Rough figures, taken from calculations and perturbed at random.

The E_seg (from bulk Ge) that approximate r2SCAN meta-GGA assigns to O_i at the Ge/Si(110) heterointerface (0.8×10¹⁴ per cm²) is about -1.5 eV.
The short answer is that the approximate HSE06 with spin–orbit coupling barrier height for holes going from the first layer to the second layer for the Si0.21875Ge0.75Sn0.03125/germanium interface, (110) orientation, at the in-plane lattice constant of Ge is about -0.26 eV.
As for V_Cu-mediated Mg_Cu diffusion in copper, the activation energy for diffusion (Ea) with approximate r2SCAN meta-GGA comes out at 1.92 eV.
Within approximate r2SCAN meta-GGA, the metastable (−1/0) level relative to the valence band maximum for Ta on Sn's site next to a vacancy of Sn in rutile SnO2 (P42/mnm) (remark: the host may rearrange around Ta_Sn–v_Sn(0); Ta_Sn–v_Sn can rearrange into a lower defect) comes to 0.77 eV.
The approximate HSE06 hybrid DFT prediction for the metastable (0/+1) level relative to the valence band maximum of the Hf_In–V_Zn complex in IGZO (P2/m, no. 10, an ordered alloy) (remark: the host may rearrange around Hf_In–v_Zn(+1)) is about 0.5 eV.
Evaluating the barrier height for holes going from the bottom layer to the top layer for phosphorene/titanium nitride bromide bilayer (remark: unreliable, as it has next to no gap; this method failed a lab check: barrier for holes) with approximate r2SCAN+rVV10 with HSE06 band edges gives -1.3 eV.
Approximate r2SCAN+rVV10 with HSE06 band edges | P-3m1 BaMg2Sb2(0001) on R3m InSe(0001) | barrier height for electrons going from the substrate to the film | about 1.32 eV
The entry for V_Se-mediated O_Se diffusion in tungsten diselenide (P6_3/mmc, no. 194, bulk 2H, net charge 0) records the approximate r2SCAN meta-GGA energy of the highest saddle point for an impurity jump as about 3.51 eV.
Approximate r2SCAN+rVV10 with HSE06 band edges predicts the barrier height for electrons going from the bottom layer to the top layer for WSi2N4/Mo0.25W0.75S2 bilayer to be 1.1 eV.
Question: For the V_Cd–V_Te complex in cadmium telluride, what is the (0/+2) level relative to the valence band maximum in approximate r2SCAN meta-GGA? Answer: about 0.0 eV.
The table lists the approximate r2SCAN meta-GGA solute segregation energy at the strongest trapping site for osmium in silver at 450 K as 0.2 eV.
As for a Σ3(111) grain boundary in molybdenum with carbon segregated to interstitial site 1, in a 2-fold cell, the ΔE_seg per defect with approximate r2SCAN (VASP, on a learned potential's structure, cutoff ev: 450, mesh ang: 32, semicore: True) comes out at -2.3 eV.
We report the approximate HSE06 with spin–orbit coupling barrier height for holes going from the first layer to the second layer for the In0.4375Al0.5625As0.375Sb0.625/GaAs0.3125Sb0.6875 interface, (110) orientation, at the in-plane lattice constant of GaSb as -0.21 eV.
In the approximate r2SCAN+rVV10 with HSE06 band edges description of P-1 HfZrO4(001) [baddeleyite (001)] on Pmc21 AlGaN2(100) [wurtzite (11-20)], the barrier height for electrons going from the substrate to the film is about 0.31 eV.
The approximate PBE0 number for the Eb (F_O^+1 + Si_Sc^+1 → (F_O-Si_Sc)^+2, energy cost of separating the pair) of the F_O–Si_Sc complex in C-type scandium oxide is 0.14 eV.
Approximate HSE06 hybrid DFT Eb (EF at the VBM, energy cost of separating the pair) for the Cd_Ga–H_i complex in gallium phosphide: 0.70 eV.
